Estimates, from a fitted model

For each compound: ML-estimated bandgap [electron volts]; ML-estimated high-frequency relative permittivity; ML-estimated volume per atom [Å³]
Bi1.7Fe0.3Ru2O7 = 0.41 10.6 12.28
K2.8Rb4.2NbAs4 = 1.3 5.6 35.8
ScNiC0.08Sb0.92 = 0.29 16.2 18.13
Al0.97Mn0.03N = 5.2 4.23 10.46
CrSbTe3 = 0.08 20.4 28.1
Tb4TiW3S4O10 = 1.2 6.2 14.77
B5Cu6O4S7 = 2.9 5.3 15.03
NiSnO3 = 2.8 4.11 10.93
Rb2Li3In3Te7 = 1.8 5.7 34.0
Zr0.98Cu0.02S2 (P-3m1, trigonal) = 1.8 8.0 22.5
P4Se3O4 (Amm2, orthorhombic) = 3.2 4.10 21.3
CaH4Mo2O5 (P21/c, monoclinic) = 3.1 3.88 10.80
Nd6Ti8Zn4O29 = 3.3 4.73 11.99
BaNb2As2O11 = 3.4 3.85 14.54
Cs3Hg2As2Br13 = 2.7 4.12 35.3
Ag3SbO0.24S2.76 = 1.9 8.0 21.6
CaSbS2Br = 2.1 6.4 26.0
Ba2Cd0.184Mg0.016B2S5.2 = 3.4 4.36 24.0
Ag2S0.93Se0.07 = 1.1 8.2 19.29
Cs2Zn3I8 = 4.1 3.57 42.4
RbCu2BBr2O3 = 2.9 3.15 20.2
MgDy0.08Sc1.92S4 = 3.0 5.5 21.6
Cd(ScO2)2 = 4.6 3.90 12.75
In8S1.24Te13.76 = 1.0 10.4 33.5
europous bromide = 3.5 3.29 31.8
TbRbMgSe3 (Cmcm, orthorhombic) = 2.8 4.73 29.2
Ce2Cr0.01Sn0.99S5 = 1.4 8.2 22.6
EuPr2O4 (I-43d) = 2.0 4.81 15.90
Ba0.5Ca0.5F2 = 10.6 2.13 16.40
KAsS4 = 2.4 4.42 26.2
Ru0.1Pt0.9S2O8 = 2.0 3.55 13.30
Ba2In0.96Cr0.04Se5Sb = 1.9 7.5 29.7